Neural-network predictions for materials that may not exist (not calculations).

Compound, Method, Remark, Formation energy per atom (ΔE_f) [eV/atom]
amorphous Si46Sb19Ge8S27, ML-r²SCAN+D3, a learned potential made the glass, -0.18
a-Ge8S87Si5, ML-r²SCAN+D3, a learned potential made the glass, -0.12
a-Si0.85Sr0.08Mg0.07O1.85, ML-r²SCAN, a learned potential made the glass, -2.95
amorphous Si10Se90, ML-r²SCAN+D3, a learned potential made the glass, -0.05
amorphous Si56Al44 oxynitride with 22% N, ML-r²SCAN, a learned potential made the glass, -2.52
"a-SiAlOxNy (Si:Al = 56:44, O:N = 67:33)", ML-r²SCAN, a learned potential made the glass, -2.30
amorphous Al73Si20Sc7 oxide, ML-r²SCAN, a learned potential made the glass, -3.12
"a-SiTaAlYOxNy (Si:Ta:Al:Y = 56:27:13:4, O:N = 83:17)", ML-r²SCAN, a learned potential made the glass, -2.59